At the ML-r²SCAN+rVV10 with HSE06 band edges level, a Hf interstitial (Hfᵢ) in Cs1 Hf1 Rb1 Se3 (#167) (at the chemical potential limit most favorable to the defect) (remark: further charges may be stable) shows a formation energy (E_F = E_g/2) of 1.3 eV.
According to ML-r²SCAN with HSE06 band edges, substitutional Li on the Cd site (Li(Cd)) in Cd2 Na14 O9 (#147) (at the chemical potential limit most favorable to the defect) (remark: further charges may be stable) has a formation energy (E_F = E_g/2) of 0.6 eV.
According to ML-r²SCAN with HSE06 band edges, a fluorine atom occupying a cerium lattice site in CeHo3S6 (P2_1/m) (at the allowed chemical potentials that minimize its formation energy) (remark: further charges may be stable) has a formation energy (E_F = E_g/2) of 1.8 eV.
At the ML model of the study of a defect (r²SCAN, against HSE06's band edges) level, substitutional Zr on the Bi site (Zr(Bi)) in orthorhombic BiTaO₄ (remark: further charges may be stable) shows an energy of formation of the defect with the Fermi energy at the gap centre, in the growth limit that favours it of 0.7 eV.
According to ML-r²SCAN with HSE06 band edges, antisite Mg on the Cd sublattice (Mg(Cd)) in ordered Mg₀.₈Cd₀.₂S (#119) (at the chemical potential limit most favorable to the defect) (remark: further charges may be stable) has a formation energy (E_F = E_g/2) of -0.1 eV.
According to an ML model of the study of a defect (r²SCAN, against HSE06's band edges), a H interstitial defect (Hᵢ) in Be1 O1 (#186) (remark: further charges may be stable) has an energy of formation of the defect with the Fermi energy at the gap centre, in the growth limit that favours it of 3.8 eV.
According to ML-r²SCAN+rVV10 with HSE06 band edges, Ag vacancy in AgCuMgSiS4 (Pc) (in the growth that favours it most) (remark: further charges may be stable) has a formation energy (E_F = E_g/2) of -0.2 eV.
At the ML-r²SCAN with HSE06 band edges level, Sn on Bi's site in Bi3IrO6 (R-3) (in the growth that favours it most) (remark: further charges may be stable) shows a formation energy (E_F = E_g/2) of 1.2 eV.
According to an ML model of the study of a defect (r²SCAN, against HSE06's band edges), interstitial Al in Ga4Sn3O12 (P-1) (remark: further charges may be stable) has an energy of formation of the defect with the Fermi energy at the gap centre, in the growth limit that favours it of -1.7 eV.
According to an ML model of the study of a defect (r²SCAN, against HSE06's band edges), an Au interstitial defect (Auᵢ) in ordered Sn₀.₇₅Ge₀.₂₅O₂ (#71) (remark: further charges may be stable) has an energy of formation of the defect with the Fermi energy at the gap centre, in the growth limit that favours it of 4.2 eV.
According to an ML model of the study of a defect (r²SCAN, against HSE06's band edges, with one trapped carrier's self-interaction removed), substitutional P on the S site (P(S)) in O4 S1 Te1 (#9) (remark: further charges may be stable) has an energy of formation of the defect with the Fermi energy at the gap centre, in the growth limit that favours it of 1.9 eV.
At the ML-r²SCAN with HSE06 band edges level, substitutional Hf on the La site (Hf(La)) in Ag5 Ba2 La1 S6 (#12) (at the chemical potential limit most favorable to the defect) (remark: further charges may be stable) shows a formation energy (E_F = E_g/2) of 1.1 eV.
At the ML-r²SCAN with HSE06 band edges level, substitutional Fe on the Zn site (Fe(Zn)) in O3 Sn1 Zn1 (#148) (at the chemical potential limit most favorable to the defect) (remark: further charges may be stable) shows a formation energy (E_F = E_g/2) of -1.0 eV.
According to ML-r²SCAN with HSE06 band edges, a Mg monovacancy (V(Mg)) in Mg3 Mo1 N4 (#31) (at the chemical potential limit most favorable to the defect) (remark: further charges may be stable) has a formation energy (E_F = E_g/2) of 4.2 eV.
At the ML-r²SCAN+rVV10 with HSE06 band edges level, a K monovacancy (V(K)) in Ag4 K2 Se1 Te2 (#5) (at the chemical potential limit most favorable to the defect) (remark: further charges may be stable) shows a formation energy (E_F = E_g/2) of 0.2 eV.
At the ML model of the study of a defect (r²SCAN+rVV10, against HSE06's band edges) level, As on S's site in Mg2CdSeS2 (Cmc21) (remark: further charges may be stable) shows an energy of formation of the defect with the Fermi energy at the gap centre, in the growth limit that favours it of 1.5 eV.
At the ML-r²SCAN+rVV10 with HSE06 band edges level, antisite S on the Ag sublattice (S(Ag)) in Ag2 Ge1 S3 (#14) (at the chemical potential limit most favorable to the defect) (remark: further charges may be stable) shows a formation energy (E_F = E_g/2) of 1.2 eV.
At the ML-r²SCAN+rVV10 with HSE06 band edges level, substitutional F on the Se site (F(Se)) in K1 Nb1 Se3 (#14) (at the chemical potential limit most favorable to the defect) (remark: further charges may be stable) shows a formation energy (E_F = E_g/2) of 0.6 eV.
At the ML-r²SCAN with HSE06 band edges level, substitutional Ho on the Sc site (Ho(Sc)) in Ga1 Sc1 Se1 Te2 (#36) (at the chemical potential limit most favorable to the defect) (remark: further charges may be stable) shows a formation energy (E_F = E_g/2) of 0.2 eV.
According to ML-r²SCAN+rVV10 with HSE06 band edges, Tm on the Ag site in AgVO3·H2O (Pnma) (at the allowed chemical potentials that minimize its formation energy) (remark: further charges may be stable) has a formation energy (E_F = E_g/2) of 2.2 eV.
At the ML-r²SCAN with HSE06 band edges level, antisite O on the Sn sublattice (O(Sn)) in O1 S1 Sn1 (#14) (at the chemical potential limit most favorable to the defect) (remark: further charges may be stable) shows a formation energy (E_F = E_g/2) of 4.6 eV.
At the ML model of the study of a defect (r²SCAN, against HSE06's band edges) level, a Cl interstitial defect (Clᵢ) in C1 N2 Zn1 (#122) (remark: further charges may be stable) shows an energy of formation of the defect with the Fermi energy at the gap centre, in the growth limit that favours it of 3.0 eV.
At the ML model of the study of a defect (r²SCAN+rVV10, against HSE06's band edges, with one trapped carrier's self-interaction removed) level, Ga on Cd's site in Cd4Te3S (Pmm2) (remark: further charges may be stable) shows an energy of formation of the defect with the Fermi energy at the gap centre, in the growth limit that favours it of 0.0 eV.
According to an ML model of the study of a defect (r²SCAN+rVV10, against HSE06's band edges), interstitial H in SrCaMgP2 (Cmc21) (remark: further charges may be stable) has an energy of formation of the defect with the Fermi energy at the gap centre, in the growth limit that favours it of 1.1 eV.